These calculated values have been blurred a little, so none is exact

Calculations on the nearest-neighbour pair of an empty Si lattice site and substitutional C on the Si site in silicon with approximate HSE06 yield an energy of the -1/-2 transition above the valence band top of 1.05 eV.